Estimated by a model fitted to DFT

estimated HSE06 run on monoclinic hafnium dioxide (P2_1/c), boron-zirconium pair (B_{Hf}–Zr_{Hf}) finished: binding energy of the complex (EF at the CBM, positive means attraction) = 0.02 eV
ML-estimated HSE06 run on monoclinic zirconium oxide (P2_1/c), potassium-scandium pair (K_{Zr}–Sc_{Zr}) finished: binding energy of the complex (neutral defects, positive means attraction) = 1.35 eV
estimated HSE06 run on 4H-silicon carbide, phosphorus-vacancy pair (P_{Si}–V_{C}) finished: binding energy of the complex (neutral defects, positive means attraction) = 2.41 eV
ML-estimated HSE06 run on aluminum nitride, iodine-magnesium pair (I_{N}–Mg_{Al}) finished: binding energy of the complex (I_{N}•• + Mg_{Al}′ ⇌ (I_{N}-Mg_{Al})•, positive means attraction) = 1.54 eV
ML-estimated HSE06 run on cubic calcium fluoride, beryllium-vacancy pair (Be_{Ca}–V_{F}) finished: binding energy of the complex (Be_{Ca}× + V_{F}′ ⇌ (Be_{Ca}-V_{F})′, positive means attraction) = 0.98 eV
estimated HSE06 run on silicon, bismuth-cobalt pair (Bi_{Si}–Co_{i}) finished: binding energy of the complex (EF at midgap, positive means attraction) = -0.42 eV
ML-HSE06 run on bromellite (beryllia), lithium-silicon pair (Li_{Be}–Si_{Be}) finished: binding energy of the complex (neutral defects, positive means attraction) = 5.69 eV
ML-predicted HSE06 run on zinc-blende Si0.5Ge0.5 (F-43m), platinum-zinc pair (Pt_{Si}–Zn_{Si}), long-range-ordered alloy finished: binding energy of the complex (neutral defects, positive means attraction) = 0.81 eV
ML-predicted HSE06 run on tetragonal SrTiO3 (I4/mcm), Be on Sr's site next to interstitial H finished: binding energy of the complex (Be_{Sr}× + H_{i}• ⇌ (Be_{Sr}-H_{i})•, positive means attraction) = 0.67 eV
ML-HSE06 run on beta-Ga2O3 (C2/m), Ta on Ga's site next to interstitial O finished: binding energy of the complex (EF at midgap, positive means attraction) = 0.47 eV
ML-predicted HSE06 run on gallium(III) nitride, arsenic-zirconium pair (As_{N}–Zr_{Ga}) finished: binding energy of the complex (As_{N}• + Zr_{Ga}• ⇌ (As_{N}-Zr_{Ga})••, positive means attraction) = -0.52 eV
ML-estimated HSE06 run on zinc telluride, silicon-strontium pair (Si_{Te}–Sr_{Zn}) finished: binding energy of the complex (neutral defects, positive means attraction) = 0.48 eV
ML-estimated HSE06 run on zinc-blende InP (F-43m), Ag on In's site next to Zn on In's site finished: binding energy of the complex (Ag_{In}′ + Zn_{In}′ ⇌ (Ag_{In}-Zn_{In})′′, positive means attraction) = -0.15 eV
estimated HSE06 run on CuAu-I ordered In0.5Ga0.5As (P-4m2), fluorine-hydrogen pair (F_{i}–H_{i}), long-range-ordered alloy finished: binding energy of the complex (F_{i}′ + H_{i}• ⇌ (F_{i}-H_{i})×, positive means attraction) = 0.77 eV
ML-estimated HSE06 run on cubic indium sesquioxide, vacancy-chlorine pair (V_{In}–Cl_{i}) finished: binding energy of the complex (V_{In}′′′ + Cl_{i}• ⇌ (V_{In}-Cl_{i})′′, positive means attraction) = 2.46 eV
ML-HSE06 run on HfSiO4 (I41/amd), Al on Si's site next to In on Hf's site finished: binding energy of the complex (Al_{Si}× + In_{Hf}× ⇌ (Al_{Si}-In_{Hf})×, positive means attraction) = 0.61 eV
surrogate HSE06 run on rhombohedral perovskite lanthanum aluminum oxide, silicon-titanium pair (Si_{Al}–Ti_{Al}) finished: binding energy of the complex (neutral defects, positive means attraction) = 0.08 eV
ML-estimated HSE06 run on 2H-WSe2 (P63/mmc), P on Se's site next to Si on W's site finished: binding energy of the complex (EF at the VBM, positive means attraction) = 0.2 eV
ML-HSE06 run on α-quartz SiO2 (P3221), Na on Si's site next to S on O's site finished: binding energy of the complex (Na_{Si}• + S_{O}• ⇌ (Na_{Si}-S_{O})••, positive means attraction) = 6.71 eV
surrogate HSE06 run on rutile germanium oxide (P4_2/mnm), carbon-vacancy pair (C_{O}–V_{Ge}) finished: binding energy of the complex (C_{O}× + V_{Ge}′ ⇌ (C_{O}-V_{Ge})′, positive means attraction) = 5.31 eV
ML-estimated HSE06 run on zirconium orthosilicate (I4_1/amd), tungsten-tungsten pair (W_{Si}–W_{Zr}) finished: binding energy of the complex (neutral defects, positive means attraction) = 0.8 eV
ML-HSE06 run on θ-aluminium oxide, iron-sodium pair (Fe_{i}–Na_{i}) finished: binding energy of the complex (Fe_{i}× + Na_{i}′ ⇌ (Fe_{i}-Na_{i})′, positive means attraction) = 0.66 eV
estimated HSE06 run on HfZrO4 (Pc), Ca on Zr's site next to interstitial Li, an ordered alloy finished: binding energy of the complex (Fermi level at the host's own trapped hole's level, positive means attraction) = 0.31 eV
ML-HSE06 run on β-Si3N4 (P63/m), B on Si's site next to Ga on Si's site finished: binding energy of the complex (B_{Si}× + Ga_{Si}′ ⇌ (B_{Si}-Ga_{Si})′, positive means attraction) = 0.31 eV